Estimates, from a fitted model

For each compound: ML-estimated melting temperature T_m [K]; ML-estimated highest optical phonon frequency [THz]
I3N | 306 24
NbAg10Sb3S12 | 884 11
Hf2O7Sr3 | 2655 22
SmYO3 | 2478 18
K0.1Rb0.9Cl | 921 4.4
ZrBr2.8413I0.0287 | 866 8.0
CdPSeI3 | 634 10
SrYCuSe3 | 1502 6.1
Ni23C6 | 1429 21
BaY2S4 | 1970 9.8
NiBi2 | 821 5.4
Y0.02Ti0.98O2 | 2017 25
Gd5Sn9 | 1423 5.1
TeO (P63/mmc) | 904 16
potassium hexachlorohafnate | 1015 9.9
NiSb3 (Im-3) | 950 6.8